Estimated by a model fitted to DFT

Task: estimate the estimated r2SCAN+rVV10 result for Fm-3m AcH2(111) on I4/mmm MoSi2(101).
Answer: work of separation per unit area 1.85 J/m2

Q: What does estimated r2SCAN+rVV10 give for bcc W(100) grown on TcP3(100) (remark: this method failed a lab check: work of separation)?
A: The work of separation per unit area is 4.33 J/m2.

Q: What does estimated r2SCAN+rVV10 give for Im-3m V(100) on R-3 Ba2BiSbO6(11-20) (remark: this method failed a lab check: work of separation)?
A: The work of separation per unit area is 3.53 J/m2.

Q: What does estimated r2SCAN+rVV10 give for Co2MnGa(111) grown on Na3Sb(10-10) (remark: this method failed a lab check: work of separation)?
A: The work of separation per unit area is 1.33 J/m2.

Q: What does estimated r2SCAN+rVV10 give for Rh(110) grown on LaMg2(110)?
A: The work of separation per unit area is 4.2 J/m2.

Task: estimate the estimated r2SCAN+rVV10 result for YB4(100) grown on InP(111)A (remark: this method failed a lab check: work of separation).
Answer: work of separation per unit area 2.23 J/m2

Task: estimate the estimated r2SCAN+rVV10 result for Fm-3m Ca(111) on Pm-3n V3Si(100).
Answer: work of separation per unit area 2.25 J/m2

Task: estimate the estimated r2SCAN+rVV10 result for B13C2(01-12) grown on NbIr3(110).
Answer: work of separation per unit area 4.58 J/m2

Q: What does estimated r2SCAN+rVV10 give for Pd3S(001) grown on NaF(100) (remark: this method failed a lab check: work of separation)?
A: The work of separation per unit area is 0.46 J/m2.

Q: What does estimated r2SCAN+rVV10 give for AuSn(0001) grown on V2AlC(0001)?
A: The work of separation per unit area is 3.24 J/m2.

Q: What does estimated r2SCAN+rVV10 give for YRh2(100) grown on LiPb(10-11)?
A: The work of separation per unit area is 2.17 J/m2.

Task: estimate the estimated r2SCAN+rVV10 result for P4/mbm Ta3B2(110) on Fd-3m LaNi2(111).
Answer: work of separation per unit area 3.45 J/m2